- 1L germanium monosulfide on a titanium diselenide electrode: ML-r²SCAN+rVV10 with HSE06 band edges (remark: this method failed a lab check) n-type Schottky barrier 2.1 eV
- 1L palladium disulfide on a nickel disilicide (110) electrode: ML-r²SCAN+rVV10 with HSE06 band edges (remark: this method failed a lab check) n-type Schottky barrier 0.7 eV
- monolayer TiS3 on Al(111): ML-r²SCAN+rVV10 with HSE06 band edges (remark: this method failed a lab check) n-type Schottky barrier 0.2 eV
- 1L tin disulfide on a copper(110) electrode: ML-r²SCAN+rVV10 with HSE06 band edges (remark: this method failed a lab check) n-type Schottky barrier 0.6 eV
- monolayer PdSe2 on PtTe2: ML-r²SCAN+rVV10 with HSE06 band edges (remark: this method failed a lab check) n-type Schottky barrier 0.8 eV
- monolayer BiOBr on Al(110): ML-r²SCAN+rVV10 with HSE06 band edges (remark: this method failed a lab check) n-type Schottky barrier -0.5 eV
- monolayer SnO on ZrSiSe: ML-r²SCAN+rVV10 with HSE06 band edges (remark: this method failed a lab check) n-type Schottky barrier 2.3 eV
- 1L zirconium nitride chloride on a rhenium(0001) electrode: ML-r²SCAN+rVV10 with HSE06 band edges (remark: this method failed a lab check) n-type Schottky barrier 0.1 eV
- 1L indium monoselenide on a zirconium silicon selenide electrode: ML-r²SCAN+rVV10 with HSE06 band edges (remark: this method failed a lab check) n-type Schottky barrier 0.8 eV
- 1L hafnium diselenide on a zirconium silicon selenide electrode: ML-r²SCAN+rVV10 with HSE06 band edges (remark: this method failed a lab check) n-type Schottky barrier 0.3 eV
- 1L bismuth oxyiodide on a rhenium(10-10) electrode: ML-r²SCAN+rVV10 with HSE06 band edges (remark: this method failed a lab check) n-type Schottky barrier -0.5 eV
- 1L tin diselenide on a rhodium(100) electrode: ML-r²SCAN+rVV10 with HSE06 band edges (remark: this method failed a lab check) n-type Schottky barrier 0.3 eV
- 1L germanium monosulfide on a titanium ditelluride electrode: ML-r²SCAN+rVV10 with HSE06 band edges (remark: this method failed a lab check) n-type Schottky barrier 1.8 eV
- 1L WSSe (Se side down) on a graphite electrode: ML-r²SCAN+rVV10 with HSE06 band edges (remark: this method failed a lab check) n-type Schottky barrier 1.2 eV
- 1L h-BN on a nickel ditelluride electrode: ML-r²SCAN+rVV10 with HSE06 band edges (remark: this method failed a lab check) n-type Schottky barrier 3.4 eV
- 1L MoSSe (Se side down) on a cadmium(10-10) electrode: ML-r²SCAN+rVV10 with HSE06 band edges (remark: this method failed a lab check) n-type Schottky barrier 0.7 eV
- 1L MoSSe (Se side down) on a molybdenum disilicide (110) electrode: ML-r²SCAN+rVV10 with HSE06 band edges (remark: this method failed a lab check) n-type Schottky barrier 0.7 eV
- 1L molybdenum disulfide on a niobium diselenide electrode: ML-r²SCAN+rVV10 with HSE06 band edges (remark: this method failed a lab check) n-type Schottky barrier 1.4 eV
- monolayer Bi2Te3 on Ca2N: ML-r²SCAN+rVV10 with HSE06 band edges (remark: this method failed a lab check) n-type Schottky barrier -0.8 eV
- 1L bismuth oxyiodide on an iridium(100) electrode: ML-r²SCAN+rVV10 with HSE06 band edges (remark: this method failed a lab check) n-type Schottky barrier -0.3 eV
- monolayer Bi2Te3 on IrO2(110): ML-r²SCAN+rVV10 with HSE06 band edges (remark: this method failed a lab check) n-type Schottky barrier -0.3 eV
- 1L hafnium diselenide on an iridium(111) electrode: ML-r²SCAN+rVV10 with HSE06 band edges (remark: this method failed a lab check) n-type Schottky barrier 0.4 eV
- 1L h-BN on an iridium(111) electrode: ML-r²SCAN+rVV10 with HSE06 band edges (remark: this method failed a lab check) n-type Schottky barrier 3.8 eV
- monolayer PtS2 on Au(100): ML-r²SCAN+rVV10 with HSE06 band edges (remark: this method failed a lab check) n-type Schottky barrier 0.9 eV